Estimated by a model fitted to DFT

surrogate r2SCAN gives In in interstitial configuration with charge +1 in ZnSe (zinc-blende) an activation energy for migration of 0.94 eV. ML-HSE06 gives interstitial Pd carrying total charge 0 in cubic BN a migration barrier of 1.07 eV.